A fitted model's guesses for materials that may not exist.

With ML-r²SCAN, we obtain for the Sn_Y + Y_Sn antisite pair in intermetallic YSn (Pm-3m) (charge: 0) a ΔE for site exchange of a nearby atom pair of 2.16 eV.
Calculations on the Hf_Sc + Sc_Hf antisite pair in intermetallic Sc9Ga2Hf (P4/mmm) (charge: 0) with ML-r²SCAN yield a ΔE for site exchange of a nearby atom pair of -0.02 eV.
Calculations on the Bi_In + In_Bi antisite pair in bismuth indium tin telluride (BiInSn6Te8) (P4/mmm) (charge: 0) with ML-r²SCAN yield a ΔE for site exchange of a nearby atom pair of -0.09 eV.
With ML-r²SCAN, we obtain for the Si_Co + Co_Si antisite pair in yttrium cobalt silicide (YCoSi2) (Cmcm) (charge: 0) a ΔE for site exchange of a nearby atom pair of 1.10 eV.
With ML-r²SCAN, we obtain for the Al_Ga + Ga_Al antisite pair in La2ZrAl6Ga3Fe4Co6 (P-4m2) (charge: 0) a ΔE for site exchange of a nearby atom pair of -0.11 eV.
With ML-r²SCAN, we obtain for Mg and W on each other's sites in W2MgB2 (P4/mbm) (charge: 0) a ΔE for site exchange of a nearby atom pair of 2.55 eV.
Calculations on the Al_Te + Te_Al antisite pair in Ga3AlTeSe3 (C2) (charge: 0) with ML-r2SCAN+rVV10 yield a ΔE for site exchange of a nearby atom pair of 3.65 eV.
Calculations on the Nb_Rh + Rh_Nb antisite pair in intermetallic Nb5Rh4Sr4 (I4/m) (charge: 0) with ML-r²SCAN yield a ΔE for site exchange of a nearby atom pair of 1.53 eV.
Calculations on the Br_N + N_Br antisite pair in C2H4BrN3 (P2_1/c) (charge: 0) with ML-r2SCAN+rVV10 yield a ΔE for site exchange of a nearby atom pair of 3.40 eV.
Calculations on the Hg_Mg + Mg_Hg antisite pair in magnesium mercury telluride (MgHgTe2) (P-4m2) (charge: 0) with ML-r2SCAN+rVV10 yield a ΔE for site exchange of a nearby atom pair of 0.00 eV.
With ML-r²SCAN, we obtain for the Cu_Fe + Fe_Cu antisite pair in stannite Cu2FeSnS4 (charge: 0) a ΔE for site exchange of a nearby atom pair of 0.23 eV.
With ML-r²SCAN, we obtain for Zn and Sc on each other's sites in Sc4ZnGa5 (P4/mmm) (charge: 0) a ΔE for site exchange of a nearby atom pair of 0.86 eV.